Th3P4-type La₃Se₄
functional: ML-r²SCAN+rVV10
direction-averaged coefficient of linear thermal expansion (CLTE) at 300 K: 16.0 ppm/°C

Ta₅Ga₃ [I4/mcm, No. 140]
functional: ML-r2SCAN meta-GGA
direction-averaged coefficient of linear thermal expansion (CLTE) at 300 K: 7.2 ppm/°C

Ga₆RhTe₂ [P-62m, No. 189]
functional: ML-r2SCAN meta-GGA
direction-averaged coefficient of linear thermal expansion (CLTE) at 300 K: 19.5 ppm/°C

InMoO₄ [P2₁/c, No. 14]
functional: ML-r2SCAN meta-GGA
direction-averaged coefficient of linear thermal expansion (CLTE) at 300 K: 5.1 ppm/°C

WTiCd₄ [P4/mmm, No. 123]
functional: ML-r²SCAN, quasi-harmonic to first order
direction-averaged linear expansion coefficient αL(300 K) computed with the r2SCAN functional: 14.9 ppm/°C

NiGeO3 [C2/m]
functional: ML-r²SCAN, quasi-harmonic to first order
direction-averaged linear expansion coefficient αL(300 K) computed with the r2SCAN functional: 5.9 ppm/°C

CaGa₂As₂ [P2/m, No. 10]
functional: ML-r2SCAN meta-GGA
direction-averaged coefficient of linear thermal expansion (CLTE) at 300 K: 12.0 ppm/°C

disodium acetylide [Pnma, No. 62]
functional: ML-r2SCAN meta-GGA
direction-averaged coefficient of linear thermal expansion (CLTE) at 300 K: 31.7 ppm/°C

Ca2Y2Al2ZnGa [Fmm2]
functional: ML-r²SCAN, quasi-harmonic to first order
direction-averaged linear expansion coefficient αL(300 K) computed with the r2SCAN functional: 14.6 ppm/°C

Cu₂GaAlS₄ [I-4, No. 82]
functional: ML-r2SCAN meta-GGA
direction-averaged coefficient of linear thermal expansion (CLTE) at 300 K: 8.8 ppm/°C

Cu3TiSe4 [I-42m]
functional: ML-r2SCAN meta-GGA
direction-averaged coefficient of linear thermal expansion (CLTE) at 300 K: 9.1 ppm/°C

Sc₂Co₂Re₂RuRh₃ [Pmc2₁, No. 26]
functional: ML-r²SCAN, quasi-harmonic to first order
direction-averaged linear expansion coefficient αL(300 K) computed with the r2SCAN functional: 8.3 ppm/°C

copper(II) diphosphate [C2/c, No. 15]
functional: ML-r2SCAN meta-GGA
direction-averaged coefficient of linear thermal expansion (CLTE) at 300 K: 6.4 ppm/°C

Cu₈Ge [I4/mmm, No. 139]
functional: ML-r²SCAN, quasi-harmonic to first order
direction-averaged linear expansion coefficient αL(300 K) computed with the r2SCAN functional: 16.7 ppm/°C

Mg₈Rh₄B [Fd-3m, No. 227]
functional: ML-r2SCAN meta-GGA
direction-averaged coefficient of linear thermal expansion (CLTE) at 300 K: 11.4 ppm/°C

Sr₂NiCu₃Ge₄ [P-4m2, No. 115]
functional: ML-r²SCAN, quasi-harmonic to first order
direction-averaged linear expansion coefficient αL(300 K) computed with the r2SCAN functional: 16.3 ppm/°C